According to an ML model of the study of adsorption in HSE06 (starting from r2SCAN's structures), the (001) surface of NbRh2Si [P4/mmm] has a CO adsorption energy (HSE06) of -1.70 eV.
At the ML-HSE06, on the structure from r2SCAN+rVV10 level, La3NiAlS7 [P6_3] shows a high-frequency dielectric constant (HSE06) of 6.04.
At the ML-HSE06, on the structure from r2SCAN+U level, CaFeGeMoO6 [P2_1] shows an optical permittivity ε_opt of 5.13.
At the ML-r2SCAN with hybrid band edges level, the 3C-SiC–amorphous Si0.9Nd0.1O0.78N0.78 interface (remark: a learned potential made the glass; this method failed a lab check; 4f levels left out) shows a ΔE_c (insulator relative to the semiconductor) of 3.01 eV.
According to ML-r2SCAN, quasi-harmonic to first order, Al3AuC2 [Cmcm] has a mean linear thermal expansion coefficient at 300 K from r2SCAN of 6.6 ppm/K.
At the ML-r2SCAN level, the KGd(SiO3)2 (110) surface [Pmc2_1] shows an ionization energy of 5.32 eV.
At the ML-r2SCAN level, Zr4Zn2O [C2/m] shows an estimated band gap of 0.00 eV.
According to ML-HSE06, BaWO4 [I4_1/amd] has an estimated band gap of 6.19 eV.
According to ML-r2SCAN with hybrid band edges, amorphous Ta0.8Sc0.2O2.3 on monolayer MoSe2 (remark: a learned potential made the glass; this method failed a lab check) has a ΔE_c (insulator relative to the semiconductor) of 0.92 eV.
At the ML-r2SCAN+rVV10 level, a two-layer MoMnTeO6 slab (remark: this method failed a lab check) shows a work of separation W_sep of 0.541 J/m^2.
At the ML-r2SCAN level, the Sc3Fe7Ga2 (11-26) surface [R-3m] shows a specific surface energy of 1.99 J/m^2.
According to ML-r2SCAN+rVV10 with HSE06 band edges, a tetragonal TaAs(101) contact on tetragonal CdGeAs2(110) (remark: this method failed a lab check) has a φ_Bn of -0.03 eV.